Surrogate-model predictions

1. I4/mmm VNi₃(101)/P3̄m1 Co₂AlSi₂(0001): ML-r²SCAN+rVV10 interfacial work of separation 4.54 J/m2
2. Pm-3m ScPd3(100) on R-3m Bi2Te3(0001): ML-r²SCAN+rVV10 (remark: this method failed a lab check: work of separation) interfacial work of separation 1.53 J/m2
3. Fm3̄m HfB₁₂(111)/Fm3̄m Th(100): ML-r²SCAN+rVV10 interfacial work of separation 4.46 J/m2
4. P-3m1 MgI2(01-11) on R-3m Sb2Te3(0001): ML-r²SCAN+rVV10 interfacial work of separation 0.21 J/m2
5. Fm3̄m Ir(111)/Fm3̄m HoS(100): ML-r²SCAN+rVV10 interfacial work of separation 2.71 J/m2
6. Pm3̄m LuMg(100)/Pnma CuSbS₂(001): ML-r²SCAN+rVV10 (remark: this method failed a lab check: work of separation) interfacial work of separation 4.31 J/m2
7. Pm3̄m PrHg(110)/Pnnm Ti₂Se(110): ML-r²SCAN+rVV10 interfacial work of separation 2.23 J/m2
8. P2₁/m TiS₃(001)/Cmcm InI(010): ML-r²SCAN+rVV10 interfacial work of separation 0.35 J/m2
9. Cmcm ScGe(001)/P3̄m1 AgScSe₂(101̄0): ML-r²SCAN+rVV10 (remark: this method failed a lab check: work of separation) interfacial work of separation 1.24 J/m2
10. film of Sn(100) on ZnGa₂O₄(001) (spinel type): ML-r²SCAN+rVV10 (remark: this method failed a lab check: a work of adhesion's change between two substrates) interfacial work of separation 0.76 J/m2
11. P4̄3m Cu₃NbSe₄(110)/R32 Ga₇Te₁₀(011̄2): ML-r²SCAN+rVV10 interfacial work of separation 0.6 J/m2
12. I4/mmm OsAl₂(001)/I4̄ BPO₄(100): ML-r²SCAN+rVV10 interfacial work of separation 0.97 J/m2
13. P63/mmc Be(0001) on Im-3m Cs(100): ML-r²SCAN+rVV10 interfacial work of separation 0.89 J/m2
14. Im3̄m Li(110)/R3̄m Bi₂Te₂Se(0001): ML-r²SCAN+rVV10 (remark: this method failed a lab check: work of separation) interfacial work of separation 1.45 J/m2
15. Pnma Pt₂Ge₃(100)/I4̄2d CdSnAs₂(101): ML-r²SCAN+rVV10 (remark: this method failed a lab check: work of separation) interfacial work of separation 1.74 J/m2
16. P3̄m1 Ag₂F(101̄0)/Pmc2₁ InGaN₂(100) [wurtzite (11-20)]: ML-r²SCAN+rVV10 (remark: this method failed a lab check: work of separation) interfacial work of separation 1.83 J/m2
17. P4/mmm NbIr(101)/Pnma GeSe(100): ML-r²SCAN+rVV10 (remark: this method failed a lab check: work of separation) interfacial work of separation 2.02 J/m2
18. Cmc2₁ Ag₂GeS₃(100)/Fm3̄m PbTe(110): ML-r²SCAN+rVV10 interfacial work of separation 0.43 J/m2
19. P6₃/mmc NiSb(0001)/C2/m Ni₃Sn₄(100): ML-r²SCAN+rVV10 interfacial work of separation 2.87 J/m2
20. P6₃/mmc Ti(0001)/P3̄m1 CaMg₂N₂(0001): ML-r²SCAN+rVV10 (remark: this method failed a lab check: work of separation) interfacial work of separation 1.67 J/m2
21. Fd3̄m YNi₂(100)/Pbam Ti₉Se₂(010): ML-r²SCAN+rVV10 interfacial work of separation 2.7 J/m2
22. P3m1 CuScS₂(112̄0)/P4₂/mnm GeO₂(100): ML-r²SCAN+rVV10 interfacial work of separation 0.55 J/m2
23. P63/mcm Sc5Ge3(0001) on Fm-3m AgBr(100): ML-r²SCAN+rVV10 (remark: this method failed a lab check: work of separation) interfacial work of separation 2.03 J/m2
24. P6/mmm SrAg5(0001) on Fm-3m CoSi2(111): ML-r²SCAN+rVV10 interfacial work of separation 2.17 J/m2
25. Fm3̄m Pd(100)/F4̄3m ScPdSb(100): ML-r²SCAN+rVV10 (remark: this method failed a lab check: work of separation) interfacial work of separation 3.01 J/m2
26. Pm3̄m TiRu(110)/P6₃/mmc V₂AlC(0001): ML-r²SCAN+rVV10 interfacial work of separation 5.47 J/m2
27. Fd3̄m ZnAl₂O₄(110)/Fm3̄m MgO(100): ML-r²SCAN+rVV10 interfacial work of separation 1.09 J/m2